Rough figures, taken from calculations and perturbed at random

With approximate HSE06, we obtain for Al substituting for Si and the Cu_i defect side by side in low quartz (SiO2) (remark: the host may rearrange around Al_Si–Cu_i(-2)) a position of the 0/-2 level above the VBM of 6.78 eV.

With approximate HSE06, we obtain for the C_Al-Mg_Al complex in alpha-Al2O3 (space group R-3c) a transition level above valence band (0/-1) of 4.87 eV.

Calculations on a complex of W in place of one Hf atom and an Y atom occupying a Zr site in HfZrO4 (space group Pc) (an ordered alloy) with approximate HSE06 yield a ε(-2/-3) referenced to the valence band edge of 5.23 eV.

With approximate HSE06, we obtain for Cl on O's site next to Y on Zr's site in monoclinic ZrO2 (remark: the host may rearrange around Cl_O–Y_Zr(+2)) a (+4/+2) level measured from the valence band maximum of 0.64 eV.

With approximate HSE06, we obtain for interstitial O with Al substituting for Zn as its nearest neighbour in InGaZnO4 (space group P2/m) (an ordered alloy) a (+1/-1) level measured from the valence band maximum of 1.85 eV.

With approximate HSE06, we obtain for the Sr_La substitutional defect with a vacancy left by a missing La atom as its nearest neighbour in hexagonal La2O3 (remark: the host may rearrange around Sr_La–v_La(0); the host may rearrange around Sr_La–v_La(-2)) a transition level above valence band (0/-2) of 1.38 eV.

With approximate HSE06, we obtain for N substituting for O and P at a site normally held by Si on neighbouring sites in hafnon, HfSiO4 a thermodynamic charge transition level (+2/+1) from the valence band of 1.46 eV.

With approximate HSE06, we obtain for a complex of a vacancy left by a missing N atom and the Si-on-Ga substitution at nearest-neighbour separation in wurtzite GaN (space group P63mc) a transition level above valence band (+1/0) of 2.49 eV.

With approximate HSE06, we obtain for an O_C substitution in 4H-SiC a +1/0 ionization level above the VBM of 1.74 eV.

Calculations on the N_Si-Se_Si complex in diamond cubic Si with approximate HSE06 yield a ε(+1/0) referenced to the valence band edge of 1.63 eV.

Calculations on Cd on In's site next to Cd on In's site in cubic InP (space group F-43m) with approximate HSE06 yield a transition level above valence band (-1/-2) of 0.02 eV.

With approximate HSE06, we obtain for the nearest-neighbour configuration of the S-on-O substitution and Si substituting for Hf in monoclinic HfO2 (space group P21/c) (remark: some electrons of S_O–Si_Hf(-2) may be the host's own; a level of S_O–Si_Hf may be missing) a position of the 0/-2 level above the VBM of 5.42 eV.